Rough figures, taken from calculations and perturbed at random

* ferroelectric orthorhombic hafnium oxide, O vacancy: approximate hybrid DFT (HSE06) ε(0/1-) − E$_v$ 5.86 eV